formula & space group & case & functional & result \\
\hline
Li$_{7}$BiSe$_{2}$ & I4/mmm & (110) slab & ML-r2SCAN+rVV10 & surface energy 0.48 J/m2 \\
CaVNiO$_{6}$ & P$\bar{3}$1c & - & ML-r²SCAN & shear modulus 53 GPa \\